Surrogate-model predictions

| formula | functional | remark | work of separation [J/m²] |
|---|---|---|---|
| Hf$_5$Ge$_3$ (10$\bar{1}$0) (P6$_3$/mcm) on GaP (110) (F$\bar{4}$3m) | ML-r2SCAN+rVV10 | this method failed a lab check: work of separation | 2.7 |
| P21/m Ta2Se3(10-1) on P42/mnm TaO2(110) | ML-r2SCAN+rVV10 | - | 0.6 |